crystal & space group & system & method & remark & result \\
\hline
ML PdSe2/NbSe2 & - & - & ML-r2SCAN+rVV10 with HSE06 band edges & this method failed a lab check & electron injection barrier 1.71 eV \\
film of cubic LuMg(110) on trigonal CaIr2P2(0001) & - & - & ML-r2SCAN+rVV10 with HSE06 band edges & this method failed a lab check & electron injection barrier 0.39 eV \\
Ta16.5Hf9.5Zr4.6O69.4 glass & - & - & ML-r2SCAN+rVV10 & a learned potential made the glass & gravimetric density 7.92 g cm⁻³ \\
SrGe2Ag & R-3m, #166 & - & ML-r2SCAN & - & plasma frequency ω_p 3.84 eV \\
Tb2Mn13In3Ge4C3 & Pm-3m & - & ML-r2SCAN & - & rigidity modulus 64 GPa \\
K2Li4AsP & P2_1/c, #14 & - & ML-HSE06 & - & electronic contribution to the dielectric constant 5.25 \\
Si(SO3)2 & P2_1/c, #14 & 300 K & ML-r2SCAN & - & lattice thermal conductivity without isotope scattering 12.7 W/m·K \\
Sr10SbTe4As3 & P-1, #2 & - & ML-r2SCAN+rVV10 & - & ΔH_f -1.62 eV atom⁻¹ \\
trigonal Te(10-10) deposited on orthorhombic La3TaO7(110) & - & - & ML-r2SCAN+rVV10 with HSE06 band edges & - & hole barrier from Te into La3TaO7 1.93 eV \\
BaAgYSeS2 & Cmcm & - & ML-HSE06 & - & predicted band gap E_g 2.36 eV \\
tetragonal Ba3SiO5(112) deposited on cubic BeSe(110) & - & - & ML-r2SCAN+rVV10 with HSE06 band edges & - & hole barrier from Ba3SiO5 into BeSe 2.35 eV \\
Ti4Te5 & C2/c, #15 & - & ML-rev-vdW-DF2 & - & ΔH_f -0.73 eV atom⁻¹ \\
film of tetragonal NbRu(101) on rhombohedral B(10-11) & - & - & ML-r2SCAN+rVV10 with HSE06 band edges & this method failed a lab check & electron injection barrier 1.42 eV \\
CrMoSe6 & P-1, #2 & - & ML-r2SCAN & without LO-TO splitting & highest Γ-point phonon frequency 328 cm^-1 \\
film of rhombohedral Fe2O3(10-11) on orthorhombic GeAsSe(001) & - & - & ML-r2SCAN+rVV10 & this method failed a lab check & work of separation per unit area 0.42 J/m² \\
Aea2 Si2CN4(100) on P21/c As2Se3(010) & - & - & ML-r2SCAN+rVV10 with HSE06 band edges & - & hole barrier from Si2CN4 into As2Se3 -1.46 eV \\